Calculated results with some random noise added

crystal; symmetry; system; method; remark; result
4H-SiC; -; single N atom replacing C immediately neighbouring one Sc atom in place of a host Si atom; approximate HSE06; -; charge-neutral pair binding energy 4.25 eV
α-Al2O3; -; +2 state of interstitial Mg atoms; approximate r2SCAN; -; activation energy for migration (in all three dimensions) 2.44 eV
monoclinic HfO2; -; C atom occupying an O site paired with N in place of one O atom; approximate HSE06; "C_O–N_O(+7) may not be converged; the host may rearrange around C_O(+6); C_O(+6) may not be converged; a level of C_O–N_O may be missing"; binding energy (positive if they attract) (C_O(+6) + N_O(+1) → C_O–N_O(+7)) 0.54 eV
HfZrO4; Pc; substitutional W on the Hf sublattice paired with a missing O atom, an ordered alloy; approximate HSE06; -; binding energy for E_F pinned at mid-gap 0.71 eV
low quartz (SiO2); -; B on Si's site next to Ga on Si's site; approximate HSE06; -; -1/-2 ionization level above the VBM 3.67 eV
hexagonal GaN; -; Cd at a site normally held by Ga and the O_N substitutional defect side by side; approximate HSE06; -; pair binding energy (Cd_Ga(-1) + O_N(+1) → Cd_Ga–O_N(0)) 0.81 eV